Machine-learning estimates, not calculations

Q: What does ML-r2SCAN+rVV10 give for the hexagonal CuS(0001)/cubic HoRh(110) interface?
A: The separation work is 3.33 J/m2.

Task: estimate the ML-r2SCAN+rVV10 result for the tetragonal Hf5Te4(110)/cubic NdCd(100) interface.
Answer: separation work 1.64 J/m2